Compound & Symmetry & Case & Method & Remark & Result \\
\hline
monoclinic Ba$_{2}$NpSnS$_{6}$ & No. 4 & - & ML-r2SCAN+rVV10 & - & estimated energy gap 0.92 eV \\
orthorhombic H$_{20}$C$_{12}$N$_{2}$O$_{5}$ & No. 35 & - & ML-r2SCAN+rVV10 & - & bulk modulus B$_{0}$ 15.2 GPa \\
tetragonal MgSiAs$_{2}$ & No. 122 & - & ML-HSE06 with spin-orbit coupling where it matters, over all directions & - & electron effective mass 0.33 mₑ \\
InTiO & P321 & (21-31) surface & ML-RPBE & - & ΔE_N (RPBE) -0.94 eV \\
cubic YPt$_{2}$Sn & No. 225 & - & ML-r2SCAN meta-GGA & without LO-TO splitting & highest-frequency Γ mode without LO–TO splitting 170 cm-1 \\
Se2HfIn & Fm-3m & (311) surface & ML-r2SCAN meta-GGA & - & E$_{vac}$ − E$_{F}$ 3.93 eV \\
gold (111) in contact with Sr-terminated strontium hafnate (101) & - & - & ML-r2SCAN+rVV10 & this method failed a lab check & W$_{sep}$ 0.85 J/m^2 \\
orthorhombic Ac$_{2}$SnY$_{2}$Te$_{3}$ & No. 35 & (201) surface plane & ML-r2SCAN+rVV10 & - & surface energy γ 0.67 J/m^2 \\
Zn7Sn(O2)8 & I-42d & (111) surface, from the bulk band edges & ML-r2SCAN meta-GGA & - & ionisation energy 5.94 eV \\
BaNbO$_{3}$ (100) [Pm$\bar{3}$m]/bismuth (0001) [R$\bar{3}$m] & - & - & ML-r2SCAN+rVV10 & this method failed a lab check & W$_{sep}$ 0.84 J/m^2 \\
hexagonal SmVAs & No. 194 & (10$\bar{1}$4) surface plane & an ML model of the study of adsorption in HSE06 (starting from r2SCAN's structures) & - & E$_{ads}$(H) from HSE06 -1.25 eV \\
film of VIr$_{3}$ (100) [Pm$\bar{3}$m] on zinc sulfide (110) [F$\bar{4}$3m] & - & - & ML-r2SCAN+rVV10 with HSE06 band edges & this method failed a lab check & n-type SBH 1.09 eV \\
MnCoCu2Ge2 & No. 164 & - & ML-r2SCAN meta-GGA & - & bulk modulus B$_{0}$ 128 GPa \\
tetragonal Sr$_{3}$Lu$_{2}$Hf$_{7}$O$_{20}$ & No. 107 & - & ML-r2SCAN meta-GGA & without LO-TO splitting & highest-frequency Γ mode without LO–TO splitting 809 cm-1 \\
orthorhombic CaPrTiO$_{4}$ & No. 39 & - & ML-HSE06 hybrid DFT & 4f levels left out & estimated energy gap 1.58 eV \\
tetragonal ZrSi$_{2}$N$_{4}$ & No. 82 & (112) surface plane & ML-r2SCAN meta-GGA & - & ionisation energy 5.48 eV \\